1. orthorhombic Li₆Lu₃Ta₇O₂₅ (Pbcm, no. 57): ML-r²SCAN (remark: without LO-TO splitting) highest-frequency Γ mode without LO–TO splitting 933 cm-1